Learned estimates of DFT results (not simulated directly):

compound & space group & case & functional & remark & VBM depth below vacuum [eV] \\
\hline
dirubidium chromate (Rb₂CrO₄) & Pnma & (100)-oriented surface, from the bulk band edges & ML-DFT-HSE06 & - & 6.82 \\
double perovskite Sr₂NdSbO₆(10-1) slab & - & from the bulk band edges & ML-DFT-HSE06 & 4f levels left out & 6.67 \\
MgAs₂O₆(11-20) slab & P-31m & from the bulk band edges & ML-DFT-r2SCAN & - & 8.70 \\
Y₈BiMn₇O₂₄(01-1) slab & P-1 & from the bulk band edges & ML-r2SCAN+U & - & 4.63 \\
magnesium metavanadate (MgV₂O₆) & C2/m & (010)-oriented surface, from the bulk band edges & ML-DFT-HSE06 & - & 8.48 \\
Rb₂Cr₃F₈(001) slab & P-1 & from the bulk band edges & ML-r2SCAN+U+rVV10 & - & 3.60 \\
MgAs₂(001) slab & C2/c & from the bulk band edges & ML-DFT-HSE06 & - & 4.68 \\
Zn₃Mn₂Ta₆O₂₀(011) slab & P1 & from the bulk band edges & ML-DFT-r2SCAN & - & 6.24 \\